- amorphous Y-Si-Al-O (cation ratio Y:Si:Al = 56:30:14): ML-DFT-r2SCAN (remark: a learned potential made the glass) static dielectric constant 12.5
- amorphous In-Ge-O (cation ratio In:Ge = 74:26): ML-DFT-r2SCAN (remark: a learned potential made the glass) static dielectric constant 14.3
- amorphous In77P12Na6Ge5 oxide: ML-DFT-r2SCAN (remark: a learned potential made the glass) static dielectric constant 13.9
- amorphous Hf-Al-Si-O (cation ratio Hf:Al:Si = 53:28:19): ML-DFT-r2SCAN (remark: a learned potential made the glass) static dielectric constant 12.6
- amorphous S70Sn22Zn8 oxide: ML-DFT-r2SCAN (remark: a learned potential made the glass) static dielectric constant 7.47
- amorphous Ru45Zn28Ge27 oxide: ML-DFT-r2SCAN (remark: a learned potential made the glass) static dielectric constant 13.1
- amorphous germanium-antimony-selenium (20 at.% Ge, 16 at.% Sb and 64 at.% Se): ML-DFT-r2SCAN (remark: a learned potential made the glass) static dielectric constant 12.6
- amorphous Te-W-P-O (cation ratio Te:W:P = 59:31:10): ML-DFT-r2SCAN (remark: a learned potential made the glass) static dielectric constant 20.7
- amorphous silver-sulfur (55 at.% Ag and 45 at.% S): ML-DFT-r2SCAN (remark: a learned potential made the glass) static dielectric constant 17.2
- amorphous Sc/Zr-doped La₂O₃ (13 cation % Sc and 9 cation % Zr): ML-DFT-r2SCAN (remark: a learned potential made the glass) static dielectric constant 26.0
- amorphous Mg/Ga-doped SnO₂ (16 cation % Mg and 3 cation % Ga): ML-DFT-r2SCAN (remark: a learned potential made the glass) static dielectric constant 14.1
- amorphous Te58Zr24Zn12Hf6 oxide: ML-DFT-r2SCAN (remark: a learned potential made the glass) static dielectric constant 18.1
- amorphous indium-germanium-arsenic-selenium (14 at.% In, 26 at.% Ge, 7 at.% As and 53 at.% Se): ML-DFT-r2SCAN (remark: a learned potential made the glass) static dielectric constant 17.5
- amorphous germanium-antimony-selenium-sulfur (12 at.% Ge, 31 at.% Sb, 14 at.% Se and 43 at.% S): ML-DFT-r2SCAN (remark: a learned potential made the glass) static dielectric constant 15.9
- amorphous Si₂₉.₆Ga₆.₈Al₅.₉O₁₆.₇N₄₁: ML-DFT-r2SCAN (remark: a learned potential made the glass) static dielectric constant 8.7
- amorphous Nb-B-O (cation ratio Nb:B = 56:44): ML-DFT-r2SCAN (remark: a learned potential made the glass) static dielectric constant 13.3